Surrogate-model predictions for possibly hypothetical materials (not first-principles results):

formula, symmetry, functional, density of states at the Fermi energy [per eV per atom]
monoclinic Y₂MoReSi₂C, #8, ML-r²SCAN, 0.379
tetragonal CaPtAgGa₂, #129, ML-r²SCAN, 0.450
orthorhombic LuPdCu, #63, ML-r²SCAN, 0.467
BaPd3Ag2, P6/mmm, ML-r²SCAN, 0.305